ML estimates for real and hypothetical materials (not simulated directly):

Formula; Symmetry; Method; Result
Mg2NiBr6; P-31m; ML-r2SCAN+U+rVV10; mh* 2.19 m0
triclinic KRb₄NaIr₂F₁₂; P1, No. 1; ML-r2SCAN+rVV10, averaged at 300 K; average hole effective mass 36 m0
MgGe2O6; P42/mnm; ML-DFT-HSE06; mh* 1.52 m0
monoclinic Sc(SeO₃)Cl; C2/c, No. 15; ML-DFT-r2SCAN; mh* 2.82 m0
cubic CsPaO₃; Pm3̄m, No. 221; ML-DFT-r2SCAN; mh* 1.05 m0
monoclinic Na₃Y₂RhO₆; C2/m, No. 12; ML-DFT-r2SCAN; mh* 7.2 m0
HS5N5; R3m; ML-r2SCAN+rVV10; mh* 4.2 m0
monoclinic Zn₁₅PtO₁₆; Cm, No. 8; ML-DFT-r2SCAN; mh* 4.1 m0
orthorhombic Ba₃AlO₄F; Pnma, No. 62; ML-DFT-r2SCAN; mh* 3.4 m0
monoclinic Na₃Li₂SbSe₅; C2/m, No. 12; ML-r2SCAN, averaged at 300 K, over all directions; average hole effective mass 1.29 m0
NaTcAgO4; Imma; ML-DFT-r2SCAN; mh* 4.2 m0
Ta3TeCl7; P63mc; ML-r2SCAN+rVV10; mh* 8.5 m0
tetragonal CaYGa₃O₇; I4₁/a, No. 88; ML-DFT-r2SCAN; mh* 5.6 m0
triclinic Ca₆Co₂TePN₇; P1, No. 1; ML-DFT-r2SCAN; mh* 3.9 m0
BaPtReO6; P312; ML-DFT-r2SCAN; mh* 5.1 m0
NaAlCoMoPbF12; P-31c; ML-r2SCAN+U+rVV10; mh* 16.3 m0
rhombohedral tin(II) bromide iodide; R3̄m, No. 166; ML-HSE06 with spin-orbit coupling where it matters, averaged at 300 K; average effective mass of holes with the HSE06 hybrid functional 1.04 m0
orthorhombic Sr₄Sn₂S₉; Pbam, No. 55; ML-r2SCAN+rVV10; mh* 2.71 m0
LaIrF6; Fm-3m; ML-DFT-r2SCAN; mh* 9.7 m0
Ca3AlSb3; Pmmm; ML-DFT-r2SCAN; mh* 0.39 m0
trigonal NaAgGeF₆; P3̄1c, No. 163; ML-DFT-r2SCAN; mh* 10.4 m0
tetragonal K₂CaSi₂F₁₂; I4/mmm, No. 139; ML-DFT-r2SCAN; mh* 11.8 m0
C16H11N3O2; P-1; ML-r2SCAN+rVV10; mh* 7.8 m0
monoclinic Fe₂(Se₂O₅)(SeO₃)₂; C2/c, No. 15; ML-DFT-r2SCAN; mh* 5.2 m0